Estimated by a model fitted to DFT

## P6/mmm LaZn5(0001) on I4/mmm MoSi2(110)
ML-estimated r²SCAN+rVV10 results
work of separation: 2.89 J/m²